Estimated by a model fitted to DFT

compound	functional	remark	ideal work of separation [J/m2]
orthorhombic KO(111)/cubic Ge(111) interface	estimated r²SCAN+rVV10	-	0.5
CsCl-type HoHg(100)/cubic ZrN(100) interface	estimated r²SCAN+rVV10	-	2.3
orthorhombic YSi(010)/bcc W(110) interface	estimated r²SCAN+rVV10	-	2.6
Mg(0001) coating on BeAl2O4(100)	estimated r²SCAN+rVV10	this method failed a lab check: a work of adhesion's change between two substrates	1.7
Pd(001) coating on SnO2-terminated BaSnO3(001)	estimated r²SCAN+rVV10	this method failed a lab check: a work of adhesion's change between two substrates	1.9
orthorhombic Ir2Si(001)/β′-NbRu(101) interface	estimated r²SCAN+rVV10	-	4.7
Al(111) on TiO2-ended BaTiO3(001) (cubic perovskite structure)	estimated r²SCAN+rVV10	this method failed a lab check: a work of adhesion's change between two substrates	1.5